Learned estimates of DFT results (not first-principles results).

| formula | theory | remark | result |
|---|---|---|---|
| amorphous Si79Sc21 oxide | ML-hybrid DFT (HSE06) | a learned potential made the glass | estimated gap with tail states 5.8 eV |
| a-Si0.77La0.23O1.89 | ML-DFT (r2SCAN) | a learned potential made the glass | estimated gap with tail states 4.5 eV |
| a-Ge0.12Sb0.22Se0.66 | ML-hybrid DFT (HSE06) | a learned potential made the glass | estimated gap without tail states 2.0 eV |
| a-Sb0.07P0.34Te0.33Se0.26 | ML-hybrid DFT (HSE06) | a learned potential made the glass | estimated gap without tail states 1.5 eV |
| a-Ge0.05Si0.2As0.23Se0.52 | ML-r2SCAN+D3 | a learned potential made the glass | estimated gap without tail states 1.9 eV |
| amorphous Sb22Ge6Te72 | ML-hybrid DFT (HSE06) | a learned potential made the glass | estimated gap without tail states 1.1 eV |
| amorphous germanium titanium lanthanum oxynitride (Ti/(Ge+Ti+La) = 0.38, La/(Ge+Ti+La) = 0.16, N/(N+O) = 0.09) | ML-hybrid DFT (HSE06) | a learned potential made the glass | estimated gap with tail states 3.9 eV |
| a-Al0.66Ta0.34O1.84 | ML-hybrid DFT (HSE06) | a learned potential made the glass | estimated gap with tail states 5.0 eV |
| amorphous silicon aluminum tantalum titanium oxynitride (Al/(Si+Al+Ta+Ti) = 0.28, Ta/(Si+Al+Ta+Ti) = 0.25, Ti/(Si+Al+Ta+Ti) = 0.05, N/(N+O) = 0.34) | ML-hybrid DFT (HSE06) | a learned potential made the glass | estimated gap with tail states 3.4 eV |
| amorphous lanthanum silicon scandium oxynitride (Si/(La+Si+Sc) = 0.35, Sc/(La+Si+Sc) = 0.08, N/(N+O) = 0.22) | ML-hybrid DFT (HSE06) | a learned potential made the glass | estimated gap with tail states 4.2 eV |
| amorphous As22Se47Te31 | ML-hybrid DFT (HSE06) | a learned potential made the glass | estimated gap without tail states 1.7 eV |
| amorphous Y41Ru34Si25 oxide | ML-hybrid DFT (HSE06) | a learned potential made the glass | estimated gap with tail states 4.0 eV |